Task: estimate the ML-HSE06 with spin–orbit coupling result for GaAsSb (Sb content 31.25%)/InAlAs (In content 31.25%) on GaAs(110) (remark: this method failed a lab check).
Answer: VBO (first layer relative to the second layer) 0.70 eV

Q: What does an ML model of a dielectric-dependent hybrid with spin–orbit coupling give for CaSnO3/YGaO3 on NdGaO3(001) (remark: this method failed a lab check)?
A: The CBO (second layer relative to the first layer) is 1.42 eV.

Q: What does ML-r2SCAN give for a neutral Ni vacancy (V_Ni) in Y₂NiIr₃Si₄ [No. 115] (nickel chemical potential at its upper limit)?
A: The E_form is 1.54 eV.

Q: What does ML-r2SCAN+rVV10 give for P6/mmm Li₃N(101̄0) on a Fm3̄m Rb₂PbCl₆(111) substrate (remark: this method failed a lab check)?
A: The work of separation W_sep is 1.28 J m-2.

Task: estimate the ML-r2SCAN0 result for MgTi₂O₂(PO₄)₂ [No. 14].
Answer: static dielectric constant ε_0 10.5

Task: estimate the ML-r2SCAN and r2SCAN+rVV10 result for SrCuPS₄ [No. 82].
Answer: static dielectric constant ε_0 10.5

Q: What does ML-HSE06 give for a N dopant on a Se site (N_Se) in CdSe (cadmium(II) selenide) [No. 186] (remark: further charges may be stable)?
A: The ε(0/-) − E_v is 0.19 eV.

Q: What does ML-r2SCAN and r2SCAN+rVV10 give for PdZrF₈ [No. 2]?
A: The static dielectric constant ε_0 is 7.0.

Task: estimate the ML-HSE06 with spin–orbit coupling result for In₀.₁₂₅Al₀.₃₁₂₅Ga₀.₅₆₂₅N/AlGaN (Al content 87.5%) on In₀.₁₈₇₅Ga₀.₈₁₂₅N(0001) (remark: this method failed a lab check).
Answer: CBO (second layer relative to the first layer) 1.00 eV

Q: What does ML-r2SCAN+rVV10 with HSE06 band edges give for a N dopant on a Te site (N_Te) in ZrSiTe₄ [No. 36] (remark: further charges may be stable)?
A: The ε(0/-) − E_v is 0.05 eV.

Task: estimate the ML-r2SCAN result for Mg₄Rh₅Cu [No. 123].
Answer: bulk modulus B 140 GPa

Task: estimate the ML-r2SCAN+rVV10 with HSE06 band edges result for the Cmce BaSiN₂(010)/Fm3̄m CdF₂(110) heterointerface.
Answer: VBO (film relative to the substrate) 4.46 eV

Q: What does ML-r2SCAN+rVV10 give for Cu3Au(111) on In2O3(110) (bixbyite structure) (remark: this method failed a lab check)?
A: The work of separation W_sep is 1.48 J m-2.

Q: What does ML-r2SCAN+rVV10 with HSE06 band edges give for the P6₃mc CdBr₂(0001) [4H polytype]/R3̄m La₂GeI₂(0001) heterointerface?
A: The VBO (film relative to the substrate) is -2.73 eV.

Task: estimate the ML-r2SCAN result for Sr₅Sn₃F [No. 140].
Answer: formation enthalpy -1.33 eV/atom

Task: estimate the ML-HSE06, on the structure from r2SCAN result for CsNdP₄O₁₂ (cesium neodymium tetraphosphate) [No. 4].
Answer: ion-clamped dielectric constant from the HSE06 hybrid functional 2.51